Machine-learning estimates, not calculations

Calculations on Re on Zn's site next to interstitial Cr in zinc-blende ZnS (F-43m) with surrogate HSE06 yield a binding energy associated with Re_Zn(+1) + Cr_i(0) → Re_Zn–Cr_i(+1) of 0.83 eV.